# Surrogate-model predictions for known or invented materials

CoSi2(110) (fluorite type)/Pt(001) interface; ML-r²SCAN+rVV10 (remark: this method failed a lab check); ideal work of separation: 4.77 J m-2
Sn(100) on ZrO2(100) (polar orthorhombic hafnia structure); ML-r²SCAN+rVV10 (remark: this method failed a lab check); ideal work of separation: 0.52 J m-2
CuAu(101) on Mo2C(111) (ζ-Fe2N structure); ML-r²SCAN+rVV10 (remark: this method failed a lab check); ideal work of separation: 2.90 J m-2
SnO(001) (litharge type)/Pd(111) interface; ML-r²SCAN+rVV10 (remark: this method failed a lab check); ideal work of separation: 2.27 J m-2
Si2N2O(110) (sinoite type)/Os(0001) interface; ML-r²SCAN+rVV10 (remark: this method failed a lab check); ideal work of separation: 2.12 J m-2
Zr-terminated Zr2SnC(0001) (211 MAX type)/Au(001) interface; ML-r²SCAN+rVV10 (remark: this method failed a lab check); ideal work of separation: 4.33 J m-2
SiO2(001) (α-cristobalite structure)/Ti(0001) interface; ML-r²SCAN+rVV10 (remark: this method failed a lab check); ideal work of separation: 3.30 J m-2
WSi2(001) (molybdenum disilicide type)/Cr(110) interface; ML-r²SCAN+rVV10 (remark: this method failed a lab check); ideal work of separation: 4.22 J m-2